Estimates, from a fitted model

ML-estimated Young modulus [gigapascals]:
Pr$_2$Ru$_2$S$_7$ 116
Ti0.2925O0.0975Nb0.58V0.03C (Fm-3m) 465
Fe$_2$S$_3$ 95
BrN 11.1
Pt$_{0.73}$Rh$_{0.27}$ (#225) 217
Ti$_{0.62}$W$_{0.38}$C 521
Ca$_7$Ti$_6$V$_4$N$_3$ 90
ZrAg$_2$I$_6$ 21.1
Yb$_2$Si$_2$Se$_7$ 51
Hf$_8$B$_2$H$_{22}$CN$_8$ 99
VFeSn$_2$ 141
TaAl$_6$H$_9$ 71
Ti$_{0.5}$Mo$_{0.5}$Ga$_{1.97}$ 189
TaW2 305
Ti$_6$NiSiGe$_4$ 224
AgPd$_5$ 135
Mn$_3$Ga$_{0.8}$Al$_{0.2}$K$_{0.89}$ 72
Cu$_{0.59}$Ga$_{0.575}$Ge$_{0.42}$S$_{1.3}$Se$_{0.7}$ 77
FePd$_7$ 168
Mn$_{0.98}$Ni$_{0.02}$ (#229) 190
Sm$_2$TeO$_5$ 110
SrNd$_2$CoO$_5$ 154
Ni$_{0.73}$Cu$_{0.27}$ 193
Y$_2$SrB$_2$O$_7$ 141